Estimates for ideal, clean interfaces

Fm-3m Rh(111) on P-3m1 Sb2Te(0001); estimated r2SCAN+rVV10; work of separation 2 J/m²